Machine-learning estimates, not calculations

ML-HSE06 gives the 1NN complex of an extra K atom between lattice sites with substitutional In on the C site in 3C-SiC a reaction energy gain for In_C(+1) + K_i(+1) → In_C–K_i(+2) of 0.09 eV.
estimated HSE06 gives interstitial N immediately neighbouring interstitial Fe in monoclinic HfO2 (remark: shallow levels aren't counted) a +2/+1 transition level relative to the CBM (downward) of 3.6 eV.